ML-DFT-r2SCAN predicts that MgTa4N2 in Cmcm has a bulk modulus of 223 GPa. ML-DFT-HSE06 gives a-Sc23.1Sr14.3Ge4.6O58.1 (remark: a learned potential made the glass) an estimated gap with tail states of 4.79 eV. ML-r2SCAN with HSE06's shift gives amorphous Ni88Ta12 oxynitride with 15% N (remark: a learned potential made the glass; this method failed a lab check) an estimated Tauc gap of 3.59 eV. an ML model of a learned potential gives amorphous Ge27Ga22Sc8Se43 a density of 4.61 g/cm³.